# Properties predicted by machine learning for real and hypothetical materials (not simulated directly)

Within ML-r²SCAN, a neutral missing nitrogen atom (VN) in W(N₃)₆ (space group P3̄) (N-rich) is found to have a formation energy of -0.2 eV.
Within ML-r²SCAN, a neutral missing magnesium atom (VMg) in Sc₄MgNi₅ (space group P4/mmm) (Mg-rich) is found to have a formation energy of 1.7 eV.
Within ML-r²SCAN, a neutral missing tungsten atom (VW) in W₂Fe₃Si (space group P6₃/mmc) (W-rich) is found to have a formation energy of 2.5 eV.
A neutral missing sulfur atom (VS) in HoAuTeS (space group P3m1) (S-rich) was studied in ML-r2SCAN+rVV10, where its formation energy equals 2.5 eV.